ML-r2SCAN with HSE06 band edges predicts that Co on Ge's site in TiAl12Ge3P4O32 (space group C2/m) (remark: further charges may be stable) has a transition level above valence band (+1/0) of 0.58 eV. ML-rev-vdW-DF2 predicts that C₆S₂O₅ (space group Cmce, orthorhombic) has an energy of formation of -0.41 eV/atom. ML-r2SCAN+rVV10 with HSE06 band edges gives N on Se's site in Rb3SbPSe7 (space group P-1) (remark: further charges may be stable) a transition level above valence band (0/-1) of 0.93 eV. ML-r2SCAN predicts that SrSn(SO₄)₂ (space group P3̄, trigonal) has a hole mass of 3.5 m_e. ML-r2SCAN gives the (10-12) surface of CaCo2 (space group P63/mmc) a work function of 2.70 eV. ML-r2SCAN predicts that amorphous As49Ta26Y25 oxynitride with 11% N (remark: a learned potential made the glass) has a formation energy of -2.49 eV/atom. ML-r2SCAN gives the (101̄1) face of CsGdSe₂ (space group R3̄m, rhombohedral) an ionization energy of 4.08 eV. ML-r2SCAN gives Sr₂CaAlO₄F (space group Fmmm, orthorhombic) (300 K) an isotopically pure lattice thermal conductivity of 2.26 W/(m K). ML-r2SCAN gives Pb solute in Ag at 500 K a free energy of segregation to grain boundaries of -0.32 eV. ML-LDA gives CaZr₂O₅ (space group C2/c, monoclinic) a bulk modulus of 149 GPa. ML-r2SCAN gives CoIr4Pd (space group P4/mmm) a predicted band gap of 0.00 eV. ML-r2SCAN+U gives K₃Fe₂Ni₃Au₃F₂₄ (space group Pmmn, orthorhombic) a predicted band gap of 2.07 eV. ML-HSE06 + SOC predicts that the In₀.₃₁₂₅Ga₀.₆₈₇₅As₀.₁₂₅Sb₀.₈₇₅/InₓAl₁₋ₓAs (x = 0.5) interface grown on InAs(110) (remark: this method failed a lab check) has a hole barrier from the first layer into the second of 0.82 eV. ML-r2SCAN gives K3Sc3OSe4S (space group P-1) (temperature: 300) a mean lattice thermal conductivity with one isotope of each element at 300 K by the Boltzmann equation in r2SCAN of 1.69 W/(m K). ML-r2SCAN predicts that Zn5Ag12Sn8Ge5W10 (space group I4/mmm) has a shear modulus of 51 GPa. ML-r2SCAN gives the Ru–Sc exchange defect in Sc₅Ru₂ (space group C2/c, monoclinic) (charge: 0) an energy to exchange two nearby atoms of 3.32 eV. ML-r2SCAN gives the (221) surface of C3P4 (space group P-43m) a surface energy of 0.99 J/m2. ML-RPBE predicts that the (0001) surface of Ti4CuGaC2 (space group P-6m2) has an adsorption energy of H by RPBE of -1.20 eV. ML-r2SCAN+rVV10 predicts that Li3ZnGa6 (space group R-3m) has a predicted band gap of 0.00 eV. ML-r2SCAN+rVV10 predicts that a neutral vacancy on the Mg sublattice in Li₅Mg (space group Amm2, orthorhombic) (Mg-rich regime) has a defect formation energy of 0.65 eV. ML-r2SCAN+rVV10 predicts that germanium-tellurium-sulfur glass (49 at.% Ge, 17 at.% Te and 34 at.% S) (remark: a learned potential made the glass) has a density of 4.34 g/cm³. ML-r2SCAN+U gives CuSc₂GaO₆ (space group Ibca, orthorhombic) a bulk modulus of 183 GPa. ML-r2SCAN+rVV10 predicts that BaVSbS₆ (space group P3̄, trigonal) has a shear modulus of 17.9 GPa. ML-r2SCAN gives Sc₂ReO₅ (space group I4/m, tetragonal) an electronic permittivity by r2SCAN of 5.67.